# Neural-network predictions for materials that may not exist

Compound	Functional	Interface energy [J/m²]
InGaAs$_2$(001) with a MgGa$_2$ overlayer	ML-DFT-r2SCAN	0.4
AlAs(001) with a Ni$_2$B overlayer	ML-DFT-r2SCAN	1.4
3C-SiC(001) with a Ti$_3$Cu$_4$ overlayer	ML-DFT-r2SCAN	1.1
NbS on ZnSe(001)	ML-DFT-r2SCAN	0.1
TiRe on CdS(000-1)	ML-DFT-r2SCAN	-0.2
c-BN(110) with a NiSi$_2$ overlayer	ML-DFT-r2SCAN	3.5
diamond(001) with a ScPd$_3$ overlayer	ML-DFT-r2SCAN	4.2
Ge(111) with a NiAs$_2$ overlayer	ML-DFT-r2SCAN	0.8
CdS(10$\bar{1}$0) with a TaIr overlayer	ML-DFT-r2SCAN	1.0
Cd$_2$SeTe(110) with a LaSn$_3$ overlayer	ML-DFT-r2SCAN	-0.3
Mo2C on O-terminated diamond(001)	ML-DFT-r2SCAN	-0.7
Nb3Ge on GaN(0001)	ML-DFT-r2SCAN	0.8
AlGaSb$_2$(110) with a PtAl$_2$ overlayer	ML-DFT-r2SCAN	0.8
Pt7Cu on GaSb(001)	ML-DFT-r2SCAN	-0.7
AlP(001) with a Nb overlayer	ML-DFT-r2SCAN	0.2
AlN(10$\bar{1}$0) with a CaSi overlayer	ML-DFT-r2SCAN	1.7